Learned estimates of DFT results (not simulated directly).

* CuPd<sub>9</sub>V<sub>2</sub> (space group P4/mmm): ML-r²SCAN plasma frequency 3.21 eV
* Cr2RhAl3 (space group P4/mmm): ML-r²SCAN plasma frequency 3.13 eV
* Ti4Ga3CoSe12 (space group P4/mmm): ML-r2SCAN, from the Fermi surface mean plasma frequency 1.15 eV
* Sn<sub>5</sub>In<sub>3</sub> (space group Pmmm): ML-r²SCAN plasma frequency 8.76 eV